Neural-network predictions for real and hypothetical materials.

crystal & functional & remark & density (d) [g/cc] \\
\hline
ZrO$_2$–CaO–Ga$_2$O$_3$ glass (52.4 mol% ZrO$_2$, 42.9 mol% CaO, 4.7 mol% Ga$_2$O$_3$) & ML-r2SCAN+rVV10 & a learned potential made the glass & 4.42 \\
Si$_{0.96}$Ca$_{0.04}$O$_{0.92}$N$_{0.69}$ glass & ML-r2SCAN+rVV10 & a learned potential made the glass & 2.67 \\
Al$_2$O$_3$–Y$_2$O$_3$–HfO$_2$–TiO$_2$ glass (44.1 mol% Al$_2$O$_3$, 25.4 mol% Y$_2$O$_3$, 23.7 mol% HfO$_2$, 6.8 mol% TiO$_2$) & ML-r2SCAN+rVV10 & a learned potential made the glass & 4.93 \\
Se$_{41}$Ge$_{31}$Sb$_{28}$ glass & ML-r2SCAN+rVV10 & a learned potential made the glass & 5.18 \\
amorphous Ga17Te8Ag7Se68 & ML-r2SCAN+rVV10 & a learned potential made the glass & 4.98 \\
Nb$_2$O$_5$-HfO$_2$-TiO$_2$ glass (molar ratio 81.8:10.9:7.3) & ML-r2SCAN+rVV10 & a learned potential made the glass & 4.37 \\
Al$_{0.56}$Si$_{0.32}$La$_{0.12}$O$_{0.81}$N$_{0.56}$ glass & ML-r2SCAN+rVV10 & a learned potential made the glass & 3.58 \\
amorphous Hf77Ba16Ca7 oxide & ML-r2SCAN+rVV10 & a learned potential made the glass & 8.19 \\
TeO$_2$–Al$_2$O$_3$–SiO$_2$ glass (77.2 mol% TeO$_2$, 17 mol% Al$_2$O$_3$, 5.8 mol% SiO$_2$) & ML-r2SCAN+rVV10 & a learned potential made the glass & 4.80 \\
amorphous Ta75N25 oxide & ML-r2SCAN+rVV10 & a learned potential made the glass & 6.75 \\
Bi$_2$O$_3$–PbO glass (35.1 mol% Bi$_2$O$_3$, 64.9 mol% PbO) & ML-r2SCAN+rVV10 & a learned potential made the glass & 8.23 \\
La$_2$O$_3$–Ta$_2$O$_5$–GeO$_2$ glass (36.1 mol% La$_2$O$_3$, 31.9 mol% Ta$_2$O$_5$, 31.9 mol% GeO$_2$) & ML-r2SCAN+rVV10 & a learned potential made the glass & 6.69 \\
non-crystalline Ca$_{79}$Mo$_{11}$Ti$_{10}$ & ML-r2SCAN & a learned potential made the glass & 2.12 \\
amorphous Si28B25Al24La23 oxynitride with 50% N & ML-r2SCAN+rVV10 & a learned potential made the glass & 3.87 \\
ZnO–WO$_3$–GeO$_2$ glass (60 mol% ZnO, 28 mol% WO$_3$, 12 mol% GeO$_2$) & ML-r2SCAN+rVV10 & a learned potential made the glass & 5.81 \\
amorphous Hf65Al15Si12Zr8 oxide & ML-r2SCAN+rVV10 & a learned potential made the glass & 7.57 \\
B$_{45}$Fe$_{30}$Ni$_{19}$Ta$_6$ glass & ML-r2SCAN & a learned potential made the glass & 8.04 \\
amorphous Si34Ge4Te62 & ML-r2SCAN+rVV10 & a learned potential made the glass & 4.34 \\
Ta$_2$O$_5$–Ga$_2$O$_3$ glass (57 mol% Ta$_2$O$_5$, 43 mol% Ga$_2$O$_3$) & ML-r2SCAN+rVV10 & a learned potential made the glass & 6.63 \\
Te$_{34}$Zr$_{28}$Se$_{21}$In$_{17}$ glass & ML-r2SCAN+rVV10 & a learned potential made the glass & 5.75 \\
PbO–Ta$_2$O$_5$–TiO$_2$ glass (77.3 mol% PbO, 13.6 mol% Ta$_2$O$_5$, 9.1 mol% TiO$_2$) & ML-r2SCAN+rVV10 & a learned potential made the glass & 8.01 \\
HfO$_2$–GeO$_2$–WO$_3$ glass (62 mol% HfO$_2$, 26 mol% GeO$_2$, 12 mol% WO$_3$) & ML-r2SCAN+rVV10 & a learned potential made the glass & 7.38 \\
amorphous Si36In27Ba19Ca18 oxide & ML-r2SCAN+rVV10 & a learned potential made the glass & 4.40 \\
Si$_{0.51}$Zr$_{0.39}$Al$_{0.1}$O$_{0.78}$N$_{0.78}$ glass & ML-r2SCAN+rVV10 & a learned potential made the glass & 4.03 \\